Formula & Method & Remark & Work of separation (WoS) [J/m²] \\
\hline
Tl (0001)/CrB-structured TaB (101) stack & ML-r2SCAN+rVV10 & this method failed a lab check & 1.7 \\
Fe(110) on MoO2(100) (tugarinovite structure) & ML-r2SCAN+rVV10 & this method failed a lab check & 2.5 \\
Ru (0001)/spinel-structured ZnAl2O4 (001) stack & ML-r2SCAN+rVV10 & this method failed a lab check & 1.2 \\
Ir(001) on C-ended W2C(110) (ζ-Fe2N structure) & ML-r2SCAN+rVV10 & this method failed a lab check & 4.5 \\
Cu(001) on Pd2Si(0001) (Fe2P structure) & ML-r2SCAN+rVV10 & this method failed a lab check & 3.0 \\
Pt (001)/rock salt-structured ZrN (110) stack & ML-r2SCAN+rVV10 & this method failed a lab check & 4.3 \\
Mg (0001)/zircon-structured ScPO4 (100) stack & ML-r2SCAN+rVV10 & this method failed a lab check & 0.6 \\
Sn(100) on PtCoO2(01−12) (delafossite structure) & ML-r2SCAN+rVV10 & this method failed a lab check & 1.6 \\